Compound & Symmetry & Functional & Result \\
\hline
HgAl2O4 & Fd-3m & ML-r2SCAN+U+rVV10 & Young's modulus of elasticity 164 GPa \\
hexagonal Hf$_3$Al$_3$C$_5$(0001) on top of orthorhombic lanthanum lutetium oxide (001) & - & ML-r2SCAN+rVV10 & d$_{min}$ (film–substrate) 1.79 Å \\